1. Zr2Ni2Ga (P42/mnm), (101) surface: ML-RPBE energy of hydrogen adsorption with the revised Perdew–Burke–Ernzerhof (RPBE) functional -0.73 eV
2. Pd2SiP (Pnma), (012)-oriented surface: an ML model of the study of adsorption in HSE06 (starting from r2SCAN's structures) OH adsorption energy (HSE06) -0.78 eV